Estimates for ideal, clean interfaces

ML-estimated r2SCAN+rVV10 run on cubic SrZrO₃(100) covered by cubic MgS(100) finished: separation work = 0.94 J/m^2
ML-estimated r2SCAN+rVV10 run on orthorhombic P(010) covered by trigonal Co₂AlSi₂(11-20) (remark: this method failed a lab check: work of separation) finished: separation work = 1.51 J/m^2
ML-estimated r2SCAN+rVV10 run on cubic MgPd(110) covered by tetragonal Y₂BiO₂(103) finished: separation work = 1.44 J/m^2
ML-estimated r2SCAN+rVV10 run on Pnnm Zr2Se(010) on Fm-3m Rb2TeCl6(111) (remark: this method failed a lab check: work of separation) finished: separation work = 1.78 J/m^2
ML-estimated r2SCAN+rVV10 run on Pbca ZnAs(010) on R-3m RbLaO2(10-14) finished: separation work = 0.75 J/m^2
ML-estimated r2SCAN+rVV10 run on rhombohedral NaYS₂(0001) covered by fcc Ag(100) (remark: this method failed a lab check: work of separation) finished: separation work = 0.39 J/m^2
ML-estimated r2SCAN+rVV10 run on Fm-3m PtIn2(110) on F-43m ZnTe(110) (remark: this method failed a lab check: work of separation) finished: separation work = 0.9 J/m^2
ML-estimated r2SCAN+rVV10 run on cubic ZnS(100) covered by cubic V₃Sb(100) (remark: this method failed a lab check: work of separation) finished: separation work = 2.36 J/m^2
ML-estimated r2SCAN+rVV10 run on hexagonal SrPd₅(0001) covered by tetragonal Ir₃Si(101) finished: separation work = 4.04 J/m^2
ML-estimated r2SCAN+rVV10 run on SiC(110) (F-43m) covered by trigonal Ta₂C(01-11) (remark: this method failed a lab check: work of separation) finished: separation work = 3.37 J/m^2
ML-estimated r2SCAN+rVV10 run on GaSe(0001) (P6₃/mmc) covered by tetragonal CoPt(100) (remark: this method failed a lab check: work of separation) finished: separation work = 0.93 J/m^2
ML-estimated r2SCAN+rVV10 run on α-Ti₂Se(100) covered by cubic ScPt(110) finished: separation work = 2.58 J/m^2
ML-estimated r2SCAN+rVV10 run on delafossite PtCoO₂(01-12) covered by trigonal Co₂AlSi₂(0001) finished: separation work = 2.34 J/m^2
ML-estimated r2SCAN+rVV10 run on fcc Pd(111) covered by Chevrel-phase Mo₃Te₄(01-12) finished: separation work = 1.57 J/m^2
ML-estimated r2SCAN+rVV10 run on cubic CsBr(110) covered by tetragonal ZrO₂(001) finished: separation work = 0.41 J/m^2
ML-estimated r2SCAN+rVV10 run on P6/mmm ZrB2(10-11) on Pm-3m ZrRu(110) finished: separation work = 4.55 J/m^2